compound  symmetry  system  functional  remark  result
Co<sub>6</sub>PbBa<sub>2</sub>O<sub>12</sub>  P-1  -  ML-DFT-r2SCAN  -  static dielectric constant κ 17
AlCdAgTe<sub>3</sub>  Cm  substitutional tantalum on the aluminum site (Ta<sub>Al</sub>), defect formation energy minimized over growth conditions  ML-r2SCAN+rVV10 with HSE06 band edges  further charges may be stable  defect formation energy at mid-gap 2.0 eV
SnCs<sub>2</sub>Cl<sub>4</sub>Br<sub>2</sub>  C2/m  -  ML-r2SCAN+rVV10  -  hole effective mass 2.0 mₑ
cubic zinc telluride (110) on top of cubic silver bromide (100)  -  -  ML-r2SCAN+rVV10 with HSE06 band edges  -  barrier height for holes going from ZnTe to AgBr 0.7 eV
B1 neodymium antimonide (100) on an orthorhombic antimony trisulfide (100) substrate  -  -  ML-r2SCAN+rVV10 with HSE06 band edges  this method failed a lab check; 4f levels left out  electron barrier height 0.3 eV
amorphous BeCaO2 on monolayer WS2  -  -  ML-r2SCAN with hybrid band edges  a learned potential made the glass; this method failed a lab check  electron tunneling barrier 3.4 eV
Ti<sub>2</sub>Zr<sub>2</sub>Sr<sub>3</sub>MgO<sub>12</sub>  R3m  -  ML-DFT-r2SCAN  -  electronic contribution to the dielectric constant from r2SCAN 4.8
Nd2Be2SiO7  P-421m  at 300 K  ML-DFT-r2SCAN  -  lattice contribution to thermal conductivity in the isotopically pure limit 9 W/(m·K)
amorphous Si<sub>0.74</sub>Mg<sub>0.26</sub>O<sub>x</sub>N<sub>y</sub> (N/(N+O) = 0.75)  -  -  ML-r2SCAN+rVV10  a learned potential made the glass  Young's modulus 192 GPa
Pm-3m LaCd(110) on I-42d CuBSe2(101)  -  -  ML-r2SCAN+rVV10 with HSE06 band edges  this method failed a lab check  electron barrier height 1.2 eV
Sc<sub>8</sub>Ge<sub>5</sub>Sn<sub>3</sub>Te<sub>24</sub> (001) surface  Cm  -  ML-RPBE  -  CO adsorption energy (RPBE) -0.1 eV
cubic lithium chloride (100) on top of wurtz-stannite Cu<sub>2</sub>MgSiSe<sub>4</sub>(010)  -  -  ML-r2SCAN+rVV10 with HSE06 band edges  -  barrier height for holes going from LiCl to Cu<sub>2</sub>MgSiSe<sub>4</sub> -2.6 eV